A fitted model's guesses (not first-principles results)

Task: estimate the ML-r²SCAN+rVV10 result for CaMgSe2 [Cmcm].
Answer: mean electron mass 0.44 electron masses

Q: What does ML-r²SCAN+rVV10, without spin-orbit coupling, over all directions give for Au2SnC2S [Cmc21]?
A: The mean electron mass is 0.30 electron masses.